Properties predicted by machine learning for possibly hypothetical materials

ML-r2SCAN run on SrPd4Ge (Cmmm) finished: CIE L* = 80.2
ML-r2SCAN run on Ta₇TiGa₁₆Ru₂₄ (Pm3̄m, No. 221) finished: CIE L* = 77.1
ML-r2SCAN run on CaYRh₂Ge₄ (Immm, No. 71) finished: CIE L* = 73.7
ML-r²SCAN+rVV10 run on AgSbTe (C2/m, No. 12) finished: CIE L* = 78.5
ML-r2SCAN run on LaCoZn (P3, No. 143) finished: CIE L* = 80.7
ML-r2SCAN run on Sr2PtCo3Ge4 (P-4m2) finished: CIE L* = 75.8
ML-r2SCAN run on Na3Cu2AgSn3 (F-43m) finished: CIE L* = 67.4
ML-r2SCAN run on Cu₅PdZn₆ (Cmmm, No. 65) finished: CIE L* = 88.7
ML-r2SCAN run on Sc₂Pd₃ZnAs₄ (P4̄m2, No. 115) finished: CIE L* = 76.7
ML-r2SCAN run on La₂PdAg (P2₁/m, No. 11) finished: CIE L* = 75.3
ML-r2SCAN run on ordered YAl₀.₅In₀.₅ZnCu₂ (I4̄m2, No. 119) finished: CIE L* = 79.3
ML-r2SCAN run on Sc₃PtAl₃Sn₂ (P6/m, No. 175) finished: CIE L* = 76.1
ML-r2SCAN run on La₆Cu₂As₃Ir₈Pd₆ (P1̄, No. 2) finished: CIE L* = 76.7
ML-r2SCAN run on RuNiGe₄ (I4/mcm, No. 140) finished: CIE L* = 77.3
ML-r2SCAN run on Sc₄Ru₃Pd (P4/mmm, No. 123) finished: CIE L* = 72.0
ML-r2SCAN run on Cu3Ga4 (I4/m) finished: CIE L* = 89.8